# A fitted model's guesses for materials that may not exist

* FeRhO6S (#21): ML-r2SCAN+U predicted VBM–CBM gap 0.80 eV
* YAgTiO4 (P4/nmm): ML-DFT-HSE06 heat of formation -2.67 eV per atom